Output of a DFT surrogate for known or invented materials (not simulated directly)

ML-r2SCAN+rVV10 gives a (310)-oriented surface of Ga2SiTe5 (space group Cmc21) a surface energy σ of 0.38 J/m2.
ML-r2SCAN+rVV10 gives the (110) surface of NaTlGa2S3 (space group P2/m) a surface energy σ of 0.46 J/m2.